Estimates, from a fitted model

ML-estimated average volume per atom [Å³ per atom]
Ba2GdTaO6 [P21/c]: 15.35
NaBi2P3O11: 13.37
Cu3YbNb2S8: 20.4
LaNd4SbS9: 23.5
Ti6AuCo5: 14.08
Co3Sn0.15In1.85S2: 15.93
YCaCrO4: 11.90
MnH6C3I3NO: 17.94
SrSbP2O8: 13.49
As2Ga: 22.7
Fe0.96Ni0.04Se: 18.95
rhombohedral Co3Si4 [R-3m]: 12.27
Eu5Sb5As2F: 28.6
CsSrPBr6: 35.4
KCdSiAs2: 25.5
SbSe6ICl6: 30.4
DyNiH3SO6.93Se0.07: 10.13
AsS4Yb: 23.3
Si5AgH8S2O2F3: 15.10
CuLaBi2: 26.2
CsCuFeO8P2: 13.68
Br2Cd3Te2: 31.4
NbB4Fe4: 9.19
TmTaO4: 12.04
K2PdBr4Cl2: 28.9
FMo: 14.98
Si3H8AuO6: 12.16
K2MgH4Se2O10: 12.44
C2SeO4F4: 13.84
Li2SeS3: 19.19
Rb2ZnI4: 44.2
CaCdAsF: 19.60